Estimates, from a fitted model

For each compound: ML-estimated thermal conductivity κ [W m⁻¹ K⁻¹]; ML-estimated coefficient of linear thermal expansion [ppm/K]; ML-estimated formation enthalpy [eV/at.]; ML-estimated incompressibility [GPa]
Cu3GeBi7: 9.7 17.6 0.05 46.8
GdB3C3: 27.6 6.1 -0.40 159
TmH5Te4SN2O7: 1.10 20.8 -1.06 27.8
Sn1.45Co0.55CuS4: 1.00 12.0 -0.53 67
Na4Ag4SnS2O9: 0.83 20.6 -1.39 53
PbAgF5 [P-1]: 0.87 20.9 -1.75 31.1
CuC8N6: 4.45 13.6 0.45 26.2
LiCaF3: 3.76 25.4 -3.82 75
Cd2O: 13.5 17.8 -0.73 71
Mg2Ge0.7Si0.3: 3.88 14.1 -0.33 54
Sn2PtCl6: 0.96 23.9 -1.01 18.9
Sr2As4S7: 1.16 17.1 -0.86 28.6
CrSeBr: 3.70 18.2 -0.86 19.3
Tl2WCl6: 0.96 26.3 -1.13 20.3
In2Sn2O7 [C2/m]: 5.5 7.9 -1.90 193
Cs2AgBiBr5.1F0.9: 0.326 25.2 -1.41 24.4
SrS3Pd2: 2.11 12.4 -1.05 64
Nb2HgSe6: 1.62 13.4 -0.69 44.3
Ce2PCl3: 1.32 16.5 -2.40 49.9
GeAsHO3: 2.65 19.6 -1.33 24.3
Rb7Al3As6: 0.96 27.8 -0.68 20.4
Mg2Ge0.1Si0.9: 4.71 13.2 -0.24 55
DyCo10V2: 16.3 10.4 -0.12 177
Na2ZrO2.85S0.15 [C2/c]: 2.46 19.1 -2.83 80
PdBi3: 10.9 17.1 -0.17 54
Ba0.75Sr0.25O: 1.56 15.9 -2.89 79
CsLuTe2: 1.29 17.8 -1.54 29.9
Cs3YI3Cl3: 0.479 33.2 -2.11 12.7
boron monoselenide: 80 9.1 -0.39 41.0
Sr(ClO)2: 1.29 28.5 -1.46 32.4
Cd2Sn: 37.8 21.5 -0.01 45.9
IrC: 53 6.2 0.21 311